Dy2MoO6 (space group P2/c), at 300 K by ML-DFT (r2SCAN) -> CV per unit volume 2.58 MJ/(m³ K)